These calculated values have been blurred a little, so none is exact.

If approximate HSE06 is used for the complex formed by F in an interstitial position and S on the N site in GaN (remark: the host may rearrange around S_N–F_i(+2); F_i can rearrange into a lower defect), the resulting E$_{bind}$ (> 0 is attractive) for $\mathrm{S_{N}}^{+}$ + $\mathrm{F_{i}}^{+}$ ⇌ ($\mathrm{S_{N}}$-$\mathrm{F_{i}}$)$^{2+}$ is 0.01 eV.
With the approximate r2SCAN functional, the E$_{bind}$ (> 0 is attractive) for $\mathrm{Ta_{Hf}}^{2-}$ + $\mathrm{H_{i}}^{-}$ ⇌ ($\mathrm{Ta_{Hf}}$-$\mathrm{H_{i}}$)$^{3-}$ for the complex formed by H in an interstitial position and Ta on the Hf site in ordered Hf$_{0.5}$Zr$_{0.5}$O$_{2}$ (Pc, an ordered alloy) (remark: some electrons of Ta_Hf–H_i(-3) may be the host's own) works out to 0.65 eV.
As for the complex formed by the N vacancy and S on the N site in BN (F$\bar{4}$3m) (remark: S_N–v_N can rearrange into a lower defect; v_N can rearrange into a lower defect), the E$_{bind}$ (> 0 is attractive) for $\mathrm{S_{N}}^{+}$ + $\mathrm{V_{N}}^{0}$ ⇌ ($\mathrm{S_{N}}$-$\mathrm{V_{N}}$)$^{+}$ with approximate HSE06 comes out at 1.26 eV.
Approximate PBE0 | the complex formed by the O vacancy and Hf on the In site in InGaZnO$_{4}$ (P2/m, an ordered alloy) | E$_{bind}$ (> 0 is attractive) for $\mathrm{Hf_{In}}^{+}$ + $\mathrm{V_{O}}^{2+}$ ⇌ ($\mathrm{Hf_{In}}$-$\mathrm{V_{O}}$)$^{3+}$ | about -0.23 eV
Method: approximate HSE06; property: E$_{bind}$ (> 0 is attractive) for E$_{F}$ at midgap; structure: S on As's site next to Si on As's site in zinc-blende GaAs (F-43m); value: about 0.5 eV.
The short answer is that the approximate HSE06 E$_{bind}$ (> 0 is attractive) for $\mathrm{S_{O}}^{2+}$ + $\mathrm{Li_{i}}^{+}$ ⇌ ($\mathrm{S_{O}}$-$\mathrm{Li_{i}}$)$^{3+}$ for the complex formed by Li in an interstitial position and S on the O site in beta-Ga$_{2}$O$_{3}$ is -0.48 eV.
At the approximate PBE0 level, the E$_{bind}$ (> 0 is attractive) for $\mathrm{Zr_{Hf}}^{0}$ + $\mathrm{O_{i}}^{2-}$ ⇌ ($\mathrm{Zr_{Hf}}$-$\mathrm{O_{i}}$)$^{2-}$ for the complex formed by an O self-interstitial and Zr on the Hf site in ferroelectric orthorhombic HfO$_{2}$ is about -0.37 eV.
In this work, the E$_{bind}$ (> 0 is attractive) for $\mathrm{B_{C}}^{0}$ + $\mathrm{P_{C}}^{+}$ ⇌ ($\mathrm{B_{C}}$-$\mathrm{P_{C}}$)$^{+}$ for the complex formed by P on the C site and B on the C site in 4H-SiC at the approximate r2SCAN level is 0.39 eV.
Our approximate HSE06 estimate of the E$_{bind}$ (> 0 is attractive) for E$_{F}$ at midgap for the complex formed by Li in an interstitial position and Ca on the Ga site in monoclinic Ga$_{2}$O$_{3}$ is about 0.66 eV.
For reference, the approximate r2SCAN E$_{bind}$ (> 0 is attractive) for $\mathrm{B_{Ga}}^{0}$ + $\mathrm{Li_{Ga}}^{0}$ ⇌ ($\mathrm{B_{Ga}}$-$\mathrm{Li_{Ga}}$)$^{0}$ for the complex formed by Li on the Ga site and B on the Ga site in GaN is about 0.5 eV.
In the approximate r2SCAN description of the complex formed by the O vacancy and the Ge vacancy in quartz-type GeO$_{2}$ (remark: the host may rearrange around v_Ge–v_O(-4); v_Ge–v_O(-4) may not be converged; v_Ge–v_O can rearrange into a lower defect; v_Ge(-4) may not be converged; v_Ge can rearrange into a lower defect), the E$_{bind}$ (> 0 is attractive) for $\mathrm{V_{Ge}}^{4-}$ + $\mathrm{V_{O}}^{0}$ ⇌ ($\mathrm{V_{Ge}}$-$\mathrm{V_{O}}$)$^{4-}$ is about 1.24 eV.
If you need the E$_{bind}$ (> 0 is attractive) for $\mathrm{C_{N}}^{-}$ + $\mathrm{O_{N}}^{-}$ ⇌ ($\mathrm{C_{N}}$-$\mathrm{O_{N}}$)$^{2-}$ for the complex formed by O on the N site and C on the N site in AlN, approximate r2SCAN gives about -0.01 eV.
Question: For interstitial O next to interstitial O in HfZrO4 (Pc, an ordered alloy) (remark: O_i–O_i(-4) may not be converged), what is the E$_{bind}$ (> 0 is attractive) for E$_{F}$ at midgap in approximate HSE06? Answer: about 0.4 eV.
Density functional theory with approximate HSE06 puts the E$_{bind}$ (> 0 is attractive) for $\mathrm{B_{Ge}}^{-}$ + $\mathrm{In_{Ge}}^{-}$ ⇌ ($\mathrm{B_{Ge}}$-$\mathrm{In_{Ge}}$)$^{2-}$ for B on Ge's site next to In on Ge's site in diamond-cubic Ge (Fd-3m) at about -0.2 eV.
Within the approximate HSE06 approximation, the E$_{bind}$ (> 0 is attractive) for E$_{F}$ at the CBM for the complex formed by S on the As site and Mg on the Ga site in GaAs takes the value 1.37 eV.
Entry for the complex formed by the O vacancy and the O vacancy in C-type Y$_{2}$O$_{3}$: approximate r2SCAN E$_{bind}$ (> 0 is attractive) for $\mathrm{V_{O}}^{+}$ + $\mathrm{V_{O}}^{2+}$ ⇌ ($\mathrm{V_{O}}$-$\mathrm{V_{O}}$)$^{3+}$ = about -0.02 eV.
For the E$_{bind}$ (> 0 is attractive) for $\mathrm{La_{Zr}}^{-}$ + $\mathrm{V_{O}}^{2-}$ ⇌ ($\mathrm{La_{Zr}}$-$\mathrm{V_{O}}$)$^{3-}$ of the complex formed by the O vacancy and La on the Zr site in ordered Hf$_{0.5}$Zr$_{0.5}$O$_{2}$ (Pc, an ordered alloy), approximate PBE0 yields 0.08 eV.
